{"compound": "In0.3125Al0.5625Ga0.125P/AlAs0.8125Sb0.1875 on AlAs(001)", "method": "ML-HSE06 + spin-orbit coupling", "remark": "this method failed a lab check", "electron barrier from the first layer into the second [eV]": 0.06}
{"compound": "BeLiNaF4", "space_group": "No. 62", "method": "ML-r2SCAN meta-GGA", "remark": "without LO-TO splitting", "top optical phonon [cm-1]": 908}
{"compound": "ordered Cs2Rb3Sn2.5Ge1.5Te9", "space_group": "No. 31", "method": "ML-r2SCAN+rVV10", "bulk modulus [GPa]": 15.2}
{"compound": "amorphous Ge39As17Se30Te14", "method": "ML-r2SCAN+rVV10", "remark": "a learned potential made the glass", "Young's modulus [GPa]": 28.2}
{"compound": "Ti3AlN(100) contact to YInO3(11-20)", "method": "ML-r2SCAN+rVV10 with HSE06 band edges", "remark": "this method failed a lab check", "electron barrier [eV]": 0.12}
{"compound": "Ir2Ga(100) slab", "space_group": "No. 139", "method": "ML-r2SCAN meta-GGA", "surface energy [J/m2]": 2.01}
{"compound": "Rb4InSnAs4Pd10", "space_group": "No. 139", "method": "ML-r2SCAN meta-GGA", "predicted band gap [eV]": 0.00}
{"compound": "Hg5Ti4Si3", "space_group": "No. 38", "method": "ML-r2SCAN meta-GGA", "shear modulus [GPa]": 31.3}
{"compound": "Ga7YN8", "space_group": "No. 8", "method": "ML-r2SCAN meta-GGA", "hole mass [m_e]": 2.34}
{"compound": "InMoAl2(001) slab", "space_group": "No. 123", "method": "ML-r2SCAN meta-GGA", "adsorption energy of F by r2SCAN [eV]": -1.33}
{"compound": "amorphous Si55Sc32La13 oxide", "method": "ML-r2SCAN meta-GGA", "remark": "a learned potential made the glass", "formation energy [eV/atom]": -3.27}
{"compound": "Cmcm ZrSi2(021) on P42/m PdS(001)", "method": "ML-r2SCAN+rVV10 with HSE06 band edges", "remark": "this method failed a lab check", "electron barrier [eV]": -0.14}
{"compound": "Zn6Ca2GeCN8", "space_group": "No. 2", "system": "Cu atom occupying a Ge lattice site (Cu_Ge), at the chemical potential limit most favorable to the defect", "method": "ML-r2SCAN with HSE06 band edges", "remark": "further charges may be stable", "formation energy with Fermi level in mid gap [eV]": 2.79}
{"compound": "89TeO2–11TiO2 glass (mol%)", "method": "ML-r2SCAN+rVV10", "remark": "a learned potential made the glass", "density [g/cm³]": 5.43}
{"compound": "NiCsBr3", "space_group": "No. 194", "system": "evaluated at temperature T = 300 K", "method": "ML-r2SCAN+U+rVV10", "isotopically pure lattice thermal conductivity [W/(m K)]": 1.22}
{"compound": "Zr3Si21N32", "space_group": "No. 174", "method": "ML-r2SCAN meta-GGA", "mean electron mass [m_e]": 3.4}